crystal & space group & case & functional & remark & result \\
\hline
Hf$_{3}$Ta$_{3}$Co$_{8}$Pd$_{4}$ & P4/mmm, no. 123 & - & ML-DFT-r2SCAN & - & ΔE$_{f}$ -0.3 eV atom⁻¹ \\
Pca21 ZrO2(100) on I41/amd GdVO4(110) & - & - & ML-r2SCAN+rVV10 & this method failed a lab check & W$_{sep}$ 1.8 J/m^2 \\
Sr$_{2}$CdP$_{2}$(110) surface & Cmc2$_{1}$, no. 36 & - & ML-DFT-r2SCAN & - & surface formation energy 0.8 J/m^2 \\
Ac$_{2}$ZnO$_{4}$ & P4$_{2}$/ncm, no. 138 & - & ML-DFT-r2SCAN & - & ΔE$_{f}$ -3.0 eV atom⁻¹ \\
Li$_{2}$In$_{3}$Si$_{2}$Sb(101) surface & Imm2, no. 44 & from the bulk band edges & ML-DFT-r2SCAN & - & ionization potential 4.1 eV \\
Li$_{3}$In$_{2}$Ga$_{3}$Te$_{6}$S$_{3}$ & I$\bar{4}$2d, no. 122 & - & ML-DFT-r2SCAN & without LO-TO splitting & highest-frequency Γ mode without LO–TO splitting 387 1/cm \\
Rb$_{2}$LaYZrSe$_{6}$ & C2/m, no. 12 & - & ML-r2SCAN+rVV10 & - & effective mass (holes) 0.7 m₀ \\
cubic C (100) covered by InSe (0001) [P6$_{3}$/mmc] & - & - & ML-r2SCAN+rVV10 with HSE06 band edges & - & valence band step from C to InSe 0.9 eV \\
Ni with B in solid solution (400 K) & - & - & ML-DFT-r2SCAN & - & free energy of solute segregation to grain boundaries -1.6 eV \\
Cs$_{5}$Ti$_{4}$O$_{6}$F$_{9}$ & P$\bar{3}$m1, no. 164 & - & ML-DFT-HSE06 & - & predicted bandgap energy 4.4 eV \\
amorphous Si32In12Se56 & - & - & ML-DFT-r2SCAN & a learned potential made the glass & static dielectric constant 10 \\
PtGe(101) surface & P4/mmm, no. 123 & - & ML-DFT-r2SCAN & - & work function 4.8 eV \\
β-AlIn0.25Ga0.75O3/β-AlGaO3 on β-Ga2O3(001) & - & - & an ML model of a dielectric-dependent hybrid + SOC & this method failed a lab check & conduction band step from β-AlIn$_{0.25}$Ga$_{0.75}$O$_{3}$ to β-AlGaO$_{3}$ 0.4 eV \\
Mo & Im-3m & dilute Sr solute & ML-DFT-r2SCAN & - & solution energy referenced to the solute's elemental chemical potential 4.8 eV \\
Sc2Zn8Te7Se4 & P-42m & - & ML-r2SCAN+rVV10 & - & effective mass of electrons 0.7 m₀ \\
V$_{2}$ZnSi$_{3}$ & C2, no. 5 & - & ML-DFT-r2SCAN & - & shear modulus of elasticity 115 GPa \\
Y$_{2}$Be$_{17}$(0001) surface & R$\bar{3}$m, no. 166 & - & ML-r2SCAN+rVV10 & - & surface formation energy 2.4 J/m^2 \\
K6SCl4 & P4/mnc & - & ML-DFT-HSE06 & - & high-frequency dielectric constant 2.4 \\
ZrSn3S2 & Pmn21 & S migration by the interstitial mechanism, path: the easiest & ML-r2SCAN on a learned potential's paths & - & E$_{mig}$ 0.6 eV \\
Sr8Sc2Mn4FeO22 & P-3m1 & - & ML-r2SCAN+U & - & ΔE$_{f}$ -2.8 eV atom⁻¹ \\
AlGaN (Al content 6.25%)–Mg$_{0.3125}$Cd$_{0.0625}$Zn$_{0.625}$O heterointerface, strained to AlN (0001) & - & - & ML-HSE06 + SOC & this method failed a lab check & valence band step from Mg$_{0.3125}$Cd$_{0.0625}$Zn$_{0.625}$O to Al$_{0.0625}$Ga$_{0.9375}$N 0.1 eV \\
Cs3Tb2DyTe6 & P-1 & - & ML-r2SCAN+rVV10 & - & effective mass of electrons 0.5 m₀ \\
Al$_{3}$Sc (111)/Li$_{2}$O (110) & - & - & ML-r2SCAN+rVV10 with HSE06 band edges & - & n-SBH 2.8 eV \\
TlAcSe$_{2}$ & R$\bar{3}$m, no. 166 & - & ML-r2SCAN+rVV10 & - & effective mass of electrons 0.8 m₀ \\
SrHf$_{0.5}$Ti$_{0.5}$O$_{3}$–AgTaO$_{3}$ heterointerface, strained to PbHfO$_{3}$ (001) & - & - & an ML model of a dielectric-dependent hybrid + SOC & this method failed a lab check & valence band step from AgTaO$_{3}$ to SrHf$_{0.5}$Ti$_{0.5}$O$_{3}$ -0.6 eV \\
La2AlF9 & P321 & - & ML-DFT-HSE06 & - & high-frequency dielectric constant 2.3 \\
Li$_{8}$N$_{2}$Se & I4$_{1}$md, no. 109 & S$_{Se}$ defect, at the chemical potential limit most favorable to the defect & ML-r2SCAN with HSE06 band edges & further charges may be stable & formation energy for E$_{F}$ in the middle of the band gap 0.1 eV \\
ScAlHf2N2 & P63/mmc & neutral N vacancy, N-rich & ML-DFT-r2SCAN & - & ΔE$_{f}$ 4.6 eV \\
PdCrS(100) surface & P2$_{1}$3, no. 198 & - & ML-r2SCAN+rVV10 & - & work function 4.6 eV \\
Rb$_{3}$Al$_{2}$H$_{9}$(10$\bar{1}$0) surface & P6$_{3}$/mmc, no. 194 & - & ML-DFT-r2SCAN & - & ionization potential 4.0 eV \\
KCaY(PO4)2 & P21/c & - & ML-r2SCAN+U & - & shear modulus of elasticity 40 GPa \\
amorphous SiO$_{2}$–HfO$_{2}$ dielectric stack incorporating a layer of Dy–Ca–O with cation fractions of 50% Dy and 50% Ca & - & - & ML-DFT-r2SCAN & a learned potential made the glass; this method failed a lab check; the HfO2 is largely crystalline & ΔV$_{th}$ -0.67 V \\